monoclinic VTaO₅ (P2₁/c, monoclinic), Cl-on-O substitution (Cl_O) by ML-r2SCAN with HSE06 band edges (remark: further charges may be stable) => transition level above valence band (+1/0) 3.0 eV